Surrogate-model predictions

rhombohedral ZnPdF$_6$(01$\bar{1}$2) on top of tetragonal Ba$_2$ZnN$_2$(110) | ML-estimated r2SCAN+rVV10 | work of separation: 2.37 J/m^2
cubic TbTe(100) on top of orthorhombic Cr$_3$C$_2$(101) | ML-estimated r2SCAN+rVV10 | work of separation: 2.19 J/m^2
tetragonal CoPt(001) on top of cubic NbN(100) | ML-estimated r2SCAN+rVV10 | work of separation: 2.9 J/m^2
cubic SrPd$_2$(111) on top of rhombohedral LaAlO$_3$(0001) | ML-estimated r2SCAN+rVV10 (remark: this method failed a lab check: work of separation) | work of separation: 1.42 J/m^2
P4/mmm MnPt(110) on I4/m Zr5Te4(100) | ML-estimated r2SCAN+rVV10 | work of separation: 1.74 J/m^2
Fm-3m InTe(111) on P-1 HfZrO4(001) [baddeleyite (001)] | ML-estimated r2SCAN+rVV10 (remark: this method failed a lab check: work of separation) | work of separation: 0.64 J/m^2
P4/mmm FePt(001) on Cmcm HfSi2(021) | ML-estimated r2SCAN+rVV10 | work of separation: 4.3 J/m^2
P213 PtAl(110) on R-3m PtCoO2(0001) | ML-estimated r2SCAN+rVV10 | work of separation: 4.94 J/m^2
tetragonal Nb$_4$N$_5$(100) on top of tetragonal NbTe$_4$(100) | ML-estimated r2SCAN+rVV10 | work of separation: 1.07 J/m^2
Pm-3m LaMg(110) on Pnma Sr3GeO(100) | ML-estimated r2SCAN+rVV10 (remark: this method failed a lab check: work of separation) | work of separation: 0.7 J/m^2
orthorhombic CrB$_4$(100) on top of cubic InTe(110) | ML-estimated r2SCAN+rVV10 | work of separation: 2.31 J/m^2
Pm-3m Ni3Ge(100) on I4/mcm Co2B(110) | ML-estimated r2SCAN+rVV10 | work of separation: 4.74 J/m^2
orthorhombic Ti$_2$Se(100) on top of cubic Na(110) | ML-estimated r2SCAN+rVV10 | work of separation: 1.05 J/m^2
Fm-3m Ir(100) on Pnma YScO3(100) | ML-estimated r2SCAN+rVV10 (remark: this method failed a lab check: work of separation) | work of separation: 2.04 J/m^2
rhombohedral PtCoO$_2$(0001) on top of cubic AlSb(111)B | ML-estimated r2SCAN+rVV10 (remark: this method failed a lab check: work of separation) | work of separation: 4.63 J/m^2
monoclinic Nb$_2$Se(001) on top of hexagonal CdS(11$\bar{2}$0) | ML-estimated r2SCAN+rVV10 (remark: this method failed a lab check: work of separation) | work of separation: 0.62 J/m^2
tetragonal Pa(110) on top of cubic TiRe(111) | ML-estimated r2SCAN+rVV10 | work of separation: 5.54 J/m^2
Pm-3m NiAl(110) on Pm-3m BaNbO3(100) | ML-estimated r2SCAN+rVV10 | work of separation: 1.86 J/m^2
cubic YbPd(111) on top of hexagonal Nb$_2$AlC(0001) | ML-estimated r2SCAN+rVV10 | work of separation: 3.36 J/m^2
Pm-3m ErMg(111) on Im-3m Nb(111) | ML-estimated r2SCAN+rVV10 | work of separation: 3.08 J/m^2
P-3m1 NiTe2(0001) on Im-3m Ta(100) | ML-estimated r2SCAN+rVV10 | work of separation: 2.89 J/m^2
hexagonal TiB$_2$(0001) on top of tetragonal InGaSb$_2$(100) [zincblende (110)] | ML-estimated r2SCAN+rVV10 (remark: this method failed a lab check: work of separation) | work of separation: 2.83 J/m^2
cubic LuRh$_2$(111) on top of hexagonal TaS$_2$(0001) | ML-estimated r2SCAN+rVV10 | work of separation: 2.48 J/m^2
Pm-3m RuAl(110) on Fm-3m PbF2(111) | ML-estimated r2SCAN+rVV10 (remark: this method failed a lab check: work of separation) | work of separation: 0.88 J/m^2